Estimates, from a fitted model

Columns: ML-estimated elastic stiffness constant C11 [GPa]; ML-estimated linear expansion coefficient [10⁻⁶/K]; ML-estimated bulk modulus [GPa]; ML-estimated thermal conductivity κ [W/(cm K)]
V$_{0.84}$Zr$_{0.16}$ is 181, 7.8, 143, 0.13
Rb$_3$BiS$_3$ is 27.5, 28.9, 16.1, 0.0063
MgTaYCr$_2$O$_8$ is 309, 7.7, 181, 0.024
Nb0.68Mo0.32 is 317, 6.8, 204, 0.72
NaNiCl3 is 44.5, 27.1, 23.7, 0.015
Nb$_{0.2}$V$_{0.8}$Si$_2$ is 358, 9.6, 173, 0.17
Ge0.25Sn0.75Te2 is 42.4, 15.2, 25.5, 0.0075
Sn$_{0.9}$Al$_{0.1}$ is 66, 20.5, 50, 0.29
Ba2C3I3F4 is 32.1, 24.6, 21.5, 0.014
elemental fluorine (F) is 6.3, 44.1, 4.01, 0.023
ScCo$_3$ is 190, 12.0, 141, 0.25
Ge$_3$As$_4$ is 73, 10.4, 46.7, 0.051
Ba$_{0.99}$Cr$_{0.01}$O$_2$H$_2$ is 65, 16.7, 33.5, 0.029
Sc$_3$FeO$_6$ is 301, 8.4, 189, 0.078
Cs$_{0.9}$Rb$_{0.1}$CaF$_3$ is 98, 24.8, 48.9, 0.018
tetragonal Sr$_2$ScO$_3$FeAs (P4/nmm) is 172, 14.5, 91, 0.024
CuF$_3$Li is 89, 19.6, 56, 0.025
tetragonal ordered Al$_{0.5}$Ga$_{0.5}$N$_3$ (P4/mmm) is 102, 12.0, 56, 0.09
Ga$_{0.172}$Ti$_{0.688}$Al$_{0.1}$V$_{0.04}$ is 188, 10.6, 119, 0.041
SbN$_3$ is 59, 20.0, 26.7, 0.057
YbRh is 170, 13.1, 117, 0.38
SrBrCl is 62, 27.3, 34.9, 0.011
Cs2Ca3Ge4F24 is 42.9, 21.3, 22.7, 0.014
BeTe0.8O0.2 (F-43m) is 112, 9.5, 77, 0.10